Estimates for ideal, clean interfaces

Fd-3m NdPt2(100) deposited on Cmc21 Bi2SiO5(110) by surrogate r2SCAN+rVV10 (remark: this method failed a lab check: work of separation) → work of separation 2.6 J/m²
Pb(111)/N-ended antiperovskite-structured Ti3AlN(001) stack by surrogate r2SCAN+rVV10 (remark: this method has passed no lab check, and failed one on pairs that react) → work of separation 1.4 J/m²